# Predictions of a model fitted to DFT for real and hypothetical materials (not simulated directly)

formula; functional; remark; static dielectric constant ε0
a-Y–Si–Se (63 at.% Y, 25 at.% Si and 12 at.% Se); ML-r2SCAN meta-GGA; a learned potential made the glass; 17.3
a-Hf-Si-O-N (cation ratio Hf:Si = 63:37, N/(N+O) = 0.44); ML-r2SCAN meta-GGA; a learned potential made the glass; 16.5
amorphous Ti57Al31La12 oxide; ML-r2SCAN meta-GGA; a learned potential made the glass; 21.5
a-BSiYOx (B:Si:Y = 43:36:21); ML-r2SCAN meta-GGA; a learned potential made the glass; 6.57
a-Ga–Se–S (11 at.% Ga, 24 at.% Se and 65 at.% S); ML-r2SCAN meta-GGA; a learned potential made the glass; 7.18
a-HfAlTiNbOx (Hf:Al:Ti:Nb = 52:17:16:15); ML-r2SCAN meta-GGA; a learned potential made the glass; 19.2
a-ZrNbGeOx (Zr:Nb:Ge = 66:19:15); ML-r2SCAN meta-GGA; a learned potential made the glass; 20.6
a-Zn-Ga-In-O (cation ratio Zn:Ga:In = 59:26:15); ML-r2SCAN meta-GGA; a learned potential made the glass; 12.9
amorphous Zr53La27Ti10Si10 oxide; ML-r2SCAN meta-GGA; a learned potential made the glass; 21.8
a-ZrBaOx (Zr:Ba = 74:26); ML-r2SCAN meta-GGA; a learned potential made the glass; 19.8
a-BiPOx (Bi:P = 64:36); ML-r2SCAN meta-GGA; a learned potential made the glass; 19.7
amorphous Ti42Zr30La28 oxide; ML-r2SCAN meta-GGA; a learned potential made the glass; 25.3